At the ML-r2SCAN+rVV10 level, monoclinic Cl3H9SI (P21/m, monoclinic) shows a minimum lattice contribution to the thermal conductivity of 0.516 W/(m·K).
At the ML-r2SCAN level, BaAl2Si2 (Pnma) (remark: probably metallic, and in good metals electrons carry most of the heat) shows a minimum lattice contribution to the thermal conductivity of 0.84 W/(m·K).